Surrogate-model predictions

cubic YPt3(111) on top of GaSe(0001) (P63/mmc) was studied in ML-predicted r²SCAN+rVV10 (remark: this method failed a lab check: work of separation), where its work of separation (WoS) equals 0.8 J m-2.
Within ML-predicted r²SCAN+rVV10, cubic ScF3(100) on top of orthorhombic KNbO3(010) is found to have a work of separation (WoS) of 1.5 J m-2.
orthorhombic YGe(010) on top of cubic Ca(100) was studied in ML-predicted r²SCAN+rVV10, where its work of separation (WoS) equals 1.5 J m-2.
Within ML-predicted r²SCAN+rVV10, tetragonal MnGa(001) on top of cubic TiIr3(111) is found to have a work of separation (WoS) of 4.7 J m-2.
Within ML-predicted r²SCAN+rVV10, orthorhombic Ti9Se2(100) on top of cubic BN(110) (remark: this method failed a lab check: work of separation) is found to have a work of separation (WoS) of 2.7 J m-2.
orthorhombic PdGe(011) on top of rhombohedral Ca2PI(0001) was studied in ML-predicted r²SCAN+rVV10 (remark: this method failed a lab check: work of separation), where its work of separation (WoS) equals 0.3 J m-2.
tetragonal NbTe4(111) on top of rhombohedral Y6WO12(11-20) was studied in ML-predicted r²SCAN+rVV10 (remark: this method failed a lab check: work of separation), where its work of separation (WoS) equals 0.8 J m-2.
Within ML-predicted r²SCAN+rVV10, Be(0001) in contact with TiB(210) (FeB type) (remark: this method has passed no lab check, and failed one on pairs that react) is found to have an interfacial cleavage energy of 3.6 J m-2.
Within ML-predicted r²SCAN+rVV10, chalcopyrite CaGeN2(001) on top of cubic ScAuSn(110) is found to have a work of separation (WoS) of 2 J m-2.
cubic HfRu(110) on top of rhombohedral LiPb(01-12) was studied in ML-predicted r²SCAN+rVV10, where its work of separation (WoS) equals 2.1 J m-2.
cubic BN(100) on top of rhombohedral LaAlO3(01-12) was studied in ML-predicted r²SCAN+rVV10, where its work of separation (WoS) equals 3 J m-2.
tetragonal WSi2(110) on top of chalcopyrite MgGeP2(110) was studied in ML-predicted r²SCAN+rVV10 (remark: this method failed a lab check: work of separation), where its work of separation (WoS) equals 1.9 J m-2.
emplectite BiCuS2(001) on top of orthorhombic FeSe2(101) was studied in ML-predicted r²SCAN+rVV10, where its work of separation (WoS) equals 0.5 J m-2.
β-Mo2N(001) on top of tetragonal ZnF2(100) was studied in ML-predicted r²SCAN+rVV10 (remark: this method failed a lab check: work of separation), where its work of separation (WoS) equals 1.6 J m-2.
cubic ScPt(110) on top of orthorhombic TlI(111) was studied in ML-predicted r²SCAN+rVV10 (remark: this method failed a lab check: work of separation), where its work of separation (WoS) equals 0.8 J m-2.
Within ML-predicted r²SCAN+rVV10, tetragonal NbP(101) on top of tetragonal Ni2B(101) is found to have a work of separation (WoS) of 3.8 J m-2.